ML-PBE0 predicts that Rb2DyReO6 (Fm-3m) (remark: 4f levels left out) has an estimated band gap of 3.73 eV.